Crystal & Symmetry & System & Functional & Remark & Result \\
\hline
interface of Ga0.4375In0.5625As with Si, (001) orientation, at the in-plane lattice constant of Si0.8125Ge0.1875 & - & - & ML-HSE06 + spin-orbit coupling & this method failed a lab check & electron barrier from the first layer into the second -0.09 eV \\
lanthanum zirconium silicon oxide glass (Zr/(La+Zr+Si) = 0.3, Si/(La+Zr+Si) = 0.14) & - & - & ML-r2SCAN with HSE06's shift & a learned potential made the glass; this method failed a lab check & estimated Tauc gap 5.36 eV \\
Sr2As2Se7 & No. 12 & - & ML-HSE06 with spin-orbit coupling where it matters, over all directions & - & mean electron effective mass 0.50 m_e \\
Bi7Ta3O18 & No. 1 & interstitial P atom & an ML model of the study of a defect (r2SCAN, against HSE06's band edges) & further charges may be stable & defect's formation energy in mid-gap, under the growth that favours it 1.85 eV \\
WGe2 in contact with AlGaN2(000-1) & - & - & ML-r²SCAN & - & interface energy 2.13 J/m² \\
sulvanite-type copper vanadium selenide & - & F dopant on a Se site & ML-HSE & further charges may be stable & transition level above valence band (0/-1) 1.05 eV \\
potassium hexabromohafnate (K2HfBr6) & No. 164 & - & ML-r2SCAN+U & without LO-TO splitting & highest zone-center phonon frequency 222 cm-1 \\
Co in contact with AlP(001) & - & - & ML-r²SCAN & - & interface energy 1.73 J/m² \\